# Machine-learning estimates for possibly hypothetical materials

Formula, Symmetry, Case, Method, Remark, Result
Os(0001)–WSi₂(001) interface, -, -, ML-r2SCAN+rVV10, this method failed a lab check, ideal work of separation 4.83 J m⁻²
MgNiAl3, P4/mmm, (112) surface, ML-r²SCAN, -, surface energy σ 1.17 J m⁻²
AuRu₉La₆Cs₂, "P3̄m1, no. 164", -, ML-r2SCAN+rVV10, -, E_form -0.13 eV atom⁻¹
RhNi₃Se₆, "R3, no. 146", -, ML-r²SCAN, -, modulus of rigidity (G) 44.0 GPa
B₀.₈Al₀.₂O₁.₅ on a Ge substrate, -, -, ML-r2SCAN with hybrid band edges, a learned potential made the glass; this method failed a lab check, conduction band discontinuity (barrier for electrons) 4.72 eV
amorphous Sr49Si34Al17 oxide, -, -, an ML model of a learned potential, -, mass density 3.60 g/cm^3
Au(100)/single-layer HfSe₂ junction, -, -, ML-r2SCAN+rVV10 with HSE06 band edges, this method failed a lab check, Schottky barrier height for electrons 0.27 eV
Tl2PuF6, Immm, -, ML-r2SCAN+U, -, E_form -3.05 eV atom⁻¹
C₁₁H₁₈N₆, "P1̄, no. 2", -, ML-r2SCAN+rVV10, -, predicted bandgap energy 3.82 eV
Cd₂HgSeS₂, "Cmc2₁, no. 36", Hᵢ, ML-r2SCAN+rVV10 with HSE06 band edges, further charges may be stable, (+/0) charge transition level above the VBM 1.37 eV
"non-crystalline Co–Fe–Al–Zr (38 at.% Co, 36 at.% Fe, 17 at.% Al and 9 at.% Zr)", -, -, ML-r²SCAN, a learned potential made the glass, energy of formation -0.08 eV atom⁻¹
BeTe(110) with a PdCoO₂ overlayer, -, -, ML-r2SCAN with HSE06 band edges, this method failed a lab check, Schottky barrier height for electrons 2.13 eV
CuIr₂YB, "P4/mmm, no. 123", (001) surface, ML-r²SCAN, -, work function φ 3.78 eV
C₁₂H₁₆NiO₂Cr₈, "P1̄, no. 2", -, ML-HSE, -, predicted bandgap energy 1.76 eV
monolayer ZrNCl on Bi(01-12), -, -, ML-r2SCAN+rVV10 with HSE06 band edges, this method failed a lab check, Schottky barrier height for electrons 0.19 eV
α-chromium metal, -, dilute-limit Zr incorporation, ML-r²SCAN, -, enthalpy of dissolution of the solute from its elemental form 1.79 eV
SnPt₂Sr₂, "C2/c, no. 15", (010) surface, ML-r²SCAN, -, work function φ 2.95 eV
Sn₆Ga₄BaB₆O₂₈, "P2₁, no. 4", -, ML-r²SCAN, -, effective mass of holes 10.5 m0
fluorite-type PtIn₂(110) contact on TiO₂(112) [I4₁/amd], -, -, ML-r2SCAN+rVV10 with HSE06 band edges, this method failed a lab check, Schottky barrier height for electrons 0.21 eV
Mo₇Ta₁₆CuO₄₈, "C2/m, no. 12", "(201̄) surface, from the bulk band edges", ML-r2SCAN+rVV10, -, ionisation energy 4.83 eV
Ga₃Li₅, "P6₃/mcm, no. 193", -, ML-r²SCAN, -, E_form -0.25 eV atom⁻¹
c-BN(001) with a ReB₂ overlayer, -, -, ML-r²SCAN, -, γ_int 4.85 J m⁻²
Ni₄Ga₂Zn₃, "P6̄m2, no. 187", (213̄1) surface, ML-r²SCAN, -, work function φ 4.59 eV
MgHfSiOx glass (Mg:Hf:Si = 51:33:16), -, -, ML-r2SCAN with HSE06's shift, a learned potential made the glass; this method failed a lab check, predicted E_g (Tauc) 5.73 eV